Estimated by a model fitted to DFT

At the ML-estimated r2SCAN+rVV10 level, TiAl3(001) (I4/mmm) on KTaO3(110) (Pm-3m) (remark: this method failed a lab check: work of separation) shows an interfacial work of separation of 1.72 J m⁻².
According to ML-estimated r2SCAN+rVV10, CdP2(100) (Pna21) on Mg3P2O8(011) (P21/c) has an interfacial work of separation of 0.42 J m⁻².
At the ML-estimated r2SCAN+rVV10 level, NbGe2(10-11) (P6222) on Pd(111) (Fm-3m) shows an interfacial work of separation of 3.75 J m⁻².
According to ML-estimated r2SCAN+rVV10, Pm-3m Pd3Sn(110) on Fd-3m Lu2Ti2O7(110) (remark: this method failed a lab check: work of separation) has an interfacial work of separation of 1.02 J m⁻².
According to ML-estimated r2SCAN+rVV10, Cr(100) (Im-3m) on TaN(100) (Fm-3m) has an interfacial work of separation of 2.03 J m⁻².
According to ML-estimated r2SCAN+rVV10, a film of Ce(001) on CdF2(111) (remark: this method failed a lab check: a work of adhesion's change between two substrates) has an interfacial work of separation of 2.59 J m⁻².
At the ML-estimated r2SCAN+rVV10 level, Ni2In3(10-10) (P-3m1) on PdCoO2(0001) (R-3m) shows an interfacial work of separation of 3.72 J m⁻².
At the ML-estimated r2SCAN+rVV10 level, Ta3AlC2(0001) (P63/mmc) on Cu3TaSe4(110) (P-43m) (remark: this method failed a lab check: work of separation) shows an interfacial work of separation of 1.72 J m⁻².
According to ML-estimated r2SCAN+rVV10, Fm-3m ErSb(100) on Cmc21 MoP2(010) has an interfacial work of separation of 1.07 J m⁻².
According to ML-estimated r2SCAN+rVV10, MnSb(10-10) (P63/mmc) on RhSi(110) (P213) has an interfacial work of separation of 1.85 J m⁻².
At the ML-estimated r2SCAN+rVV10 level, NiB(010) (Cmcm) on Ni3S2(10-11) (R32) shows an interfacial work of separation of 1.96 J m⁻².
At the ML-estimated r2SCAN+rVV10 level, P4/nmm ZrSiSe(001) on P63/mmc Mg(0001) shows an interfacial work of separation of 0.68 J m⁻².
At the ML-estimated r2SCAN+rVV10 level, I-42d CuGaSe2(101) on P63/mmc InGaO3(11-20) shows an interfacial work of separation of 1.07 J m⁻².
At the ML-estimated r2SCAN+rVV10 level, YSi2(001) (I41/amd) on NiSb(10-10) (P63/mmc) shows an interfacial work of separation of 1.75 J m⁻².
According to ML-estimated r2SCAN+rVV10, NbAu2(11-20) (P6/mmm) on BaS3(101) (P-421m) (remark: this method failed a lab check: work of separation) has an interfacial work of separation of 1.96 J m⁻².
According to ML-estimated r2SCAN+rVV10, BaNbO3(100) (Pm-3m) on Co2Al9(001) (P21/c) has an interfacial work of separation of 2.08 J m⁻².